ML estimates

With an ML model of a dielectric-dependent hybrid + spin-orbit coupling, we obtain for a PbTiO3/Pb0.5Sr0.5TiO3 heterostructure, coherently strained to (001)-oriented KTa0.25Nb0.75O3 (remark: this method failed a lab check) a hole barrier from the first layer into the second of 0.10 eV.

Calculations on a (010)-oriented surface of Ga4BeS7 (space group No. 7) (from the bulk band edges) with ML-r2SCAN+rVV10 yield an ionization potential of 6.53 eV.

With ML-r2SCAN meta-GGA, we obtain for a (0001)-oriented surface of BaRbAt3 (space group No. 148) an ionization potential of 5.90 eV.

Calculations on Ag4Y2Sm3LiTe10 (space group No. 8) with ML-r2SCAN+rVV10 yield a bulk modulus of 44.9 GPa.

With an ML model of a dielectric-dependent hybrid + spin-orbit coupling, we obtain for NaNbO3/PbSnO3 on PbSn0.5Ti0.5O3(001) (remark: this method failed a lab check) an electron barrier from the first layer into the second of 0.39 eV.

Calculations on a (100)-oriented surface of In3ZnAs3Te (space group No. 8) (from the bulk band edges) with ML-HSE06 hybrid DFT yield an ionization potential of 5.12 eV.

Calculations on fcc Pd(111)/tetragonal AgTaF6(110) with ML-r2SCAN+rVV10 with HSE06 band edges (remark: this method failed a lab check) yield an electron barrier of 3.14 eV.

Calculations on a (0001)-oriented surface of SnCa2C (space group No. 194) with an ML model of the study of adsorption in HSE06+D4 (starting from r2SCAN's structures) yield an adsorption energy of H by HSE06+D4 of -0.87 eV.

Calculations on V3CoNi2C (space group P3m1) with ML-r2SCAN meta-GGA yield a formation energy of -0.24 eV/atom.

With ML-r2SCAN+rVV10, we obtain for SmSrSbS4 (space group No. 62) a bulk modulus of 51.5 GPa.

Calculations on a (100)-oriented surface of Mg2Cd3TeS4 (space group No. 44) with ML-r2SCAN+rVV10 yield an ionization potential of 5.76 eV.

With ML-r2SCAN+rVV10, we obtain for non-crystalline Sb22Te58Se20 (remark: a learned potential made the glass) a density of 5.66 g/cm³.

With ML-HSE06 hybrid DFT, we obtain for a Se self-interstitial in Mo2Se5 (space group No. 57) (remark: further charges may be stable) a transition level above valence band (+1/0) of 0.34 eV.

Calculations on Nb10N7 (space group C2/m) with ML-r2SCAN meta-GGA yield a predicted band gap of 0.00 eV.

With ML-r2SCAN+rVV10 with HSE06 band edges, we obtain for a substitutional Mg impurity at the Na site in WTaNa5Se8 (space group No. 81) (remark: further charges may be stable) a transition level above valence band (+1/0) of 1.45 eV.

Calculations on Cr4AgTl3O14 (space group No. 31) with ML-r2SCAN meta-GGA yield a shear modulus of 9.5 GPa.

With ML-HSE06, on the structure from r2SCAN+U, we obtain for TiHgLa2O6 (space group No. 14) an electronic permittivity in HSE06 of 5.04.

With ML-r2SCAN+rVV10, we obtain for GaCsSe3 (space group No. 14) a hole mass of 1.90 m_e.

Calculations on a (0001)-oriented surface of Al3Pt4Sc (space group No. 166) with ML-r2SCAN meta-GGA yield a surface energy of 1.32 J/m2.

With ML-r2SCAN+rVV10 with HSE06 band edges, we obtain for 1L PtS2 on a Zn(10-10) electrode (remark: this method failed a lab check) an electron barrier of 0.78 eV.

Calculations on a substitutional La impurity at the Ba site in ZnBa2Si2O7 (space group No. 15) (defect formation energy minimized over growth conditions) with ML-r2SCAN with HSE06 band edges (remark: further charges may be stable) yield a formation energy with Fermi level in mid gap of -0.19 eV.

With ML-r2SCAN meta-GGA, we obtain for the ZrO2–crystalline Si3AlN4 interface (remark: a learned potential made the glass; this method failed a lab check) an effective work function of 3.75 eV.

Calculations on Y14KGe12Te2 (space group No. 71) with ML-r2SCAN meta-GGA yield a bulk modulus of 65 GPa.

Calculations on migration of the O vacancy in GaO (space group No. 81) (ion charge: -2, path: the easiest) with ML-r2SCAN on a learned potential's paths yield a migration barrier of 1.14 eV.